Surrogate-model predictions for real and hypothetical materials.

| Crystal | Space group | Theory | B_0 [GPa] |
|---|---|---|---|
| orthorhombic ZrPd3Zn2 | Fddd | ML-r2SCAN meta-GGA | 157 |